ZnTiSeO₆ (#163) by ML-DFT (r2SCAN) → electron mass (in the ab plane) 0.60 m_e